At the ML-r2SCAN+rVV10 level, RbK2Tl2Cl5 (Immm) shows an average electron effective mass of 0.66 m₀.

According to ML-r2SCAN+U, LaNiInRuO6 (P21) has a static k value of 19.4.

At the ML-r2SCAN+U level, Y2NiAlO6 (yttrium nickel aluminum oxide) (P21/c) shows a shear modulus of elasticity of 98 GPa.

At the ML-r²SCAN level, Cs4NiAuSbP3 (Amm2) shows a high-frequency dielectric constant ε_∞ (r2SCAN) of 6.42.

According to ML-r2SCAN+rVV10, GaGe3As4 (P4332) (at 300 K) has an isotopically pure lattice thermal conductivity of 11.0 W/m·K.

According to ML-r2SCAN+rVV10 with HSE06 band edges, the ZrO2 (100) (polar orthorhombic hafnia structure)–Na (110) interface has a Schottky barrier Φ_n of 0.74 eV.

At the ML-r2SCAN+rVV10 level, Ba5PbI4 (barium lead iodide) (C2) shows a heat of formation of -1.48 eV/atom.

At the ML-r²SCAN level, the Ca-Pd-Ga-Al compound Ca2Pd2GaAl (Ibam) shows a heat of formation of -0.71 eV/atom.

At the ML-DD-RSH-CAM level, Mg on F's site in NH4CsF2 (Pnma) (remark: further charges may be stable) shows a charge-state transition level (0/-) referenced to the VBM of 8.83 eV.

According to ML-r2SCAN+rVV10 with HSE06 band edges, In(101) on LaScO3(100) (orthorhombic perovskite structure) has a Schottky barrier Φ_n of 2.09 eV.

At the ML-r²SCAN level, YHfCo3Ni3Au4 (Ama2) shows a shear modulus of elasticity of 54 GPa.

According to ML-r²SCAN, a (041) slab of Lu2Zn3Si5 (lutetium zinc silicide) (Cmc21) has a specific surface energy of 0.88 J/m².

According to ML-r2SCAN+rVV10, amorphous Al35Ni33Sr20Y12 oxide (remark: a learned potential made the glass) has a Young's modulus of 89 GPa.

At the ML-r²SCAN level, a dilute Nb solute in Ir (Fm-3m) shows an impurity solution energy relative to its pure element of -2.17 eV.

At the ML-r²SCAN level, C7H11KO9S (P-1) (at 300 K) shows an isotopically pure lattice thermal conductivity of 1.15 W/m·K.

At the ML-HSE level, SrMn2P2 (strontium manganese phosphide) (I4/mmm) shows a high-frequency relative permittivity of 10.2.

According to ML-HSE06 with spin–orbit coupling, the Zn0.125Cd0.8125Mg0.0625Se–InP heterointerface (substrate: GaSb(110)) (remark: this method failed a lab check) has a conduction band step from Zn0.125Cd0.8125Mg0.0625Se to InP of -0.11 eV.

At the ML-r²SCAN level, a (20-1) slab of titanium niobium oxide (TiNb2O7) (C2/c) shows a valence band maximum below the vacuum level of 7.94 eV.

At the ML-r2SCAN+rVV10 level, non-crystalline Nb0.51La0.25Hf0.24Ox (remark: a learned potential made the glass) shows a Young's modulus of 88 GPa.

According to ML-r2SCAN+rVV10 with HSE06 band edges, a cubic Fe (110)/orthorhombic BaCO3 (100) stack (remark: this method failed a lab check) has a Schottky barrier Φ_n of 2.43 eV.

According to ML-r2SCAN+rVV10, a neutral Sn vacancy in LaAsSn2 (P6/mmm) (Sn-rich) has a formation energy E_f of 0.53 eV.

According to ML-r²SCAN, ZrSiSnS6 (P42nm) has a hole mass of 0.97 m₀.

At the ML-r2SCAN+rVV10 with HSE06 band edges level, ZrSiS/1L-GeSe (remark: this method failed a lab check) shows a Schottky barrier Φ_n of 1.45 eV.

According to ML-r2SCAN with HSE06 band edges, the interface between Ti4P3 and InAlP2 (001) (remark: this method failed a lab check) has a Schottky barrier Φ_n of 1.09 eV.